Properties predicted by machine learning for possibly hypothetical materials (not simulated directly):

ML-r²SCAN+rVV10 gives monoclinic CoVTe₃ (P2₁/m, #11) a S-wave velocity VS of 1.98 km/s.
ML-r²SCAN predicts that tetragonal CrGa₅ (I4/mcm, #140) has a S-wave velocity VS of 2.41 km/s.
ML-r²SCAN+rVV10 predicts that K3SiTe3 (C2/m) has a S-wave velocity VS of 1.73 km/s.
ML-r²SCAN predicts that Y4AuZn3 (P4/mmm) has a S-wave velocity VS of 2.36 km/s.
ML-r²SCAN+rVV10 gives Ca4Mg2Si2SnO12 (Pm) a S-wave velocity VS of 4.07 km/s.
ML-r²SCAN+rVV10 predicts that In5Te6Se4S5 (Pm) has a S-wave velocity VS of 1.48 km/s.
ML-r²SCAN gives hexagonal DyFeSn (P6₃mc, #186) a S-wave velocity VS of 2.34 km/s.
ML-r²SCAN gives monoclinic VAg₂Bi₆P₃O₂₀ (C2, #5) a S-wave velocity VS of 2.07 km/s.
ML-r²SCAN predicts that hexagonal LaPt₃Ga₂ (P6₃/mmc, #194) has a S-wave velocity VS of 1.91 km/s.
ML-r²SCAN+U+rVV10 gives hexagonal Rb₃V₂Cl₉ (P6₃/mmc, #194) a S-wave velocity VS of 1.64 km/s.
ML-r²SCAN+U gives SrZnCu2F8 (Cmmm) a S-wave velocity VS of 2.26 km/s.
ML-r²SCAN gives tetragonal ZrRh₄Sn₃ (P4/mmm, #123) a S-wave velocity VS of 2.20 km/s.
ML-r²SCAN predicts that Pd2Cu9Cs (P4/mmm) has a S-wave velocity VS of 1.91 km/s.
ML-r²SCAN gives Sc3AgAl3Si2 (P-62m) a S-wave velocity VS of 3.88 km/s.
ML-r²SCAN gives tetragonal V₅Cr₄Pt (P4/mmm, #123) a S-wave velocity VS of 2.82 km/s.
ML-r²SCAN gives orthorhombic Y₃IrB₇ (Cmcm, #63) a S-wave velocity VS of 4.65 km/s.
ML-r²SCAN+rVV10 gives triclinic C₇H₁₂Li₂O₁₁Mo (P1̄, #2) a S-wave velocity VS of 2.27 km/s.
ML-r²SCAN gives trigonal CaZrTeO₆ (P3̄1c, #163) a S-wave velocity VS of 3.27 km/s.
ML-r²SCAN predicts that monoclinic CaGa₂P₂ (P2₁/c, #14) has a S-wave velocity VS of 3.38 km/s.
ML-r²SCAN+rVV10 gives cubic V₃S₂ (Pm3̄m, #221) a S-wave velocity VS of 3.83 km/s.
ML-r²SCAN gives ZrCo5Sb (P4/mmm) a S-wave velocity VS of 2.66 km/s.
ML-r²SCAN gives hexagonal Sm₃CuSiS₇ (P6₃, #173) a S-wave velocity VS of 2.81 km/s.
ML-r²SCAN predicts that triclinic CaLaZnGe (P1, #1) has a S-wave velocity VS of 2.48 km/s.
ML-r²SCAN predicts that orthorhombic Sr₁₆Al₃InGe₂ (Pnma, #62) has a S-wave velocity VS of 1.99 km/s.